Surrogate-model predictions

Compound & Method & Work of separation [J/m²] \\
\hline
F-43m ScPtSb(110) on Pnma Ca3SiO(001) & estimated r2SCAN+rVV10 & 1.65 \\